1. In0.3125Ga0.6875As0.3125Sb0.6875/InAs1−xSbx (x = 0.125) heterojunction on a (001) InP substrate: ML-HSE06 + SOC (remark: this method failed a lab check) conduction band offset of InAs0.875Sb0.125 with respect to In0.3125Ga0.6875As0.3125Sb0.6875 -0.61 eV
2. tetragonal K5BrCl3O3 (space group I4/mmm, #139), substitutional Sr on the K site: ML-r²SCAN with HSE06 band edges (remark: further charges may be stable) (0/+) defect level above the top of the valence band 2.16 eV